1. CsTlReBr4F2 (space group P-1): ML-r2SCAN+rVV10 formation energy with spin-orbit coupling -1.44 eV/atom
2. tetragonal Ba2Sr3Sc4Ag11Ge2Ir2 (space group P4/nmm): ML-DFT-r2SCAN formation energy with spin-orbit coupling -0.41 eV/atom